According to ML-r2SCAN with HSE06 band edges, a strontium antisite on the manganese site in AlMn2Y4SrO10 (space group P3m1) (remark: further charges may be stable) has an ε(+1/0) − Ev of 0.68 eV.